A fitted model's guesses for real and hypothetical materials:

an ML model of a dielectric-dependent hybrid + SOC run on CaTi0.5Ge0.5O3/Ba0.5Pb0.5Hf0.25Ti0.75O3 heterojunction grown on SrTiO3(001) (remark: this method failed a lab check) finished: ΔEc (Ba0.5Pb0.5Hf0.25Ti0.75O3 relative to CaTi0.5Ge0.5O3) = -1.2 eV
ML-r2SCAN+rVV10 run on monolayer Bi2Se3 on PdBi2 finished: rigid work of separation = 0.4 J/m2
ML-r²SCAN run on scheelite-type NGW (I-4) finished: effective mass of electrons = 3 m₀
ML-r²SCAN run on glassy Ta0.53Si0.38Ti0.09O2.265 (remark: a learned potential made the glass) finished: DC dielectric constant = 11
ML-r2SCAN+rVV10 run on amorphous Ge50S31Te14Se5 (remark: a learned potential made the glass) finished: mass density = 4.4 g cm⁻³
ML-r²SCAN run on Zr3PrBr15 (R3m) finished: εs = 7
ML-HSE06 + SOC run on Hg0.25Cd0.75Se0.375Te0.625/Zn0.1875Cd0.5Mg0.3125Te heterojunction grown on CdTe(001) (remark: this method failed a lab check) finished: ΔEv (Hg0.25Cd0.75Se0.375Te0.625 relative to Zn0.1875Cd0.5Mg0.3125Te) = 0.2 eV
ML-r2SCAN with HSE06 band edges run on Ca2SiRuO6 (P2_1/c), N_{O} (remark: further charges may be stable) finished: donor level (+1/0) above Ev = 0.5 eV
ML-r2SCAN+rVV10 with HSE06 band edges run on Fm-3m magnesium oxide (100) covered by P2_13 cobalt monosilicide (100) (remark: this method failed a lab check) finished: n-type SBH = 3.1 eV
ML-r²SCAN run on InPd4Ca (Pmmm) finished: bulk modulus = 112 GPa
ML-r2SCAN+rVV10 run on Pnma Pt3Ge2 (100) covered by P6_3/mmc ZrNi3 (10-10) (remark: this method failed a lab check) finished: ideal work of separation = 4.0 J/m2
ML-r²SCAN run on Ti19Hf18As17 (R3m), neutral V_{Ti}, Ti-rich conditions finished: ΔEf = 0.2 eV
ML-r²SCAN run on Li2SrO4 (I4_1/a), neutral V_{O}, O-rich conditions finished: ΔEf = 0.6 eV
ML-r²SCAN run on PdLaCa2 (001) (Cmcm) finished: E_vac − EF = 2.8 eV
ML-r²SCAN run on Sr5Si2Sb (I4/mcm) finished: shear elastic modulus = 26 GPa
ML-r²SCAN run on RuRbK3S6O12 (P2_1/c) finished: high-frequency dielectric constant = 2.8